These calculated values have been blurred a little, so none is exact

Crystal	Symmetry	Case	Method	Remark	Result
4H-carborundum	P6₃mc	V(Si)-mediated Bi(Si) diffusion, q=+1, unpaired electrons: 2	approximate r2SCAN	-	migration barrier (within the (0 0 1) plane) 7.04 eV
ferroelectric orthorhombic hafnium(IV) oxide	-	nearest-neighbor Al(Hf)–Ta(Hf) pair	approximate HSE06	some electrons of Al_Hf–Ta_Hf(-4) may be the host's own; Al_Hf–Ta_Hf(-4) may not be converged; some electrons of Ta_Hf(-3) may be the host's own	binding energy (positive if they attract) (Al_Hf(-1) + Ta_Hf(-3) → Al_Hf–Ta_Hf(-4)) 0.01 eV
HfZrO4	Pc	Al on Hf's site next to La on Hf's site, an ordered alloy	approximate HSE06	the host may rearrange around Al_Hf–La_Hf(+2); the host may rearrange around Al_Hf–La_Hf(+1)	transition level above valence band (+2/+1) 0.86 eV
beta-gallium sesquioxide	C2/m	nearest-neighbor In(Ga)–Li(Ga) pair	approximate HSE06	the host may rearrange around In_Ga–Li_Ga(+1)	transition level above valence band (+1/0) 0.87 eV